Estimates from a network trained on simulations.

When Al4Sc2La (space group Immm) is calculated with ML-r2SCAN, the R(650 nm) is 51.8 %.

We ran ML-r2SCAN on amorphous Fe58Co29B3Hf10 (remark: a learned potential made the glass) and found that its mean coordination number is 12.5.